Task: estimate the ML-r²SCAN result for Ba₄Ir₂Sn (C2/m).
Answer: largest intraband plasma frequency 2.18 eV

Task: estimate the ML-r²SCAN result for Hf₅Ru₂Ta₄ (P1̄).
Answer: largest intraband plasma frequency 4.17 eV

Task: estimate the ML-r²SCAN result for Rh₆TaW (Pmm2).
Answer: largest intraband plasma frequency 4.65 eV

Q: What does ML-r²SCAN give for MgPt₂Zr (Pmm2)?
A: The largest intraband plasma frequency is 6.10 eV.

Task: estimate the ML-r²SCAN result for Ba₂Sc₂Zr (R3̄m).
Answer: largest intraband plasma frequency 2.39 eV

Q: What does ML-r²SCAN give for ZrPtCuSi2 (I-4m2)?
A: The largest intraband plasma frequency is 4.25 eV.

Task: estimate the ML-r²SCAN result for Ag₅PdSe₅ (C2/m).
Answer: largest intraband plasma frequency 4.48 eV

Q: What does ML-r²SCAN give for Au₂SSn₆ (P2)?
A: The largest intraband plasma frequency is 3.33 eV.

Q: What does ML-r²SCAN give for Hf₅NbNiTi₄ (Pmm2)?
A: The largest intraband plasma frequency is 2.81 eV.

Task: estimate the ML-r²SCAN result for N₁₀Nb₃Zr₉ (C2/m).
Answer: largest intraband plasma frequency 4.03 eV

Task: estimate the ML-r²SCAN result for B₂Ru₂Ta (Cmc2₁).
Answer: largest intraband plasma frequency 4.08 eV

Q: What does ML-r²SCAN give for La₉Si₆TiZr₂ (P6̄2m)?
A: The largest intraband plasma frequency is 2.06 eV.

Task: estimate the ML-r²SCAN result for FeLa₄N₃ (Pmm2).
Answer: largest intraband plasma frequency 2.47 eV

Q: What does ML-r²SCAN give for HoMgMo (I4mm)?
A: The largest intraband plasma frequency is 4.09 eV.

Q: What does ML-r²SCAN give for Pd₅Rh₂Sn (Pbam)?
A: The largest intraband plasma frequency is 3.92 eV.

Task: estimate the ML-r²SCAN result for Al₄Ba₂Ga₃Pd (P4̄m2).
Answer: largest intraband plasma frequency 4.23 eV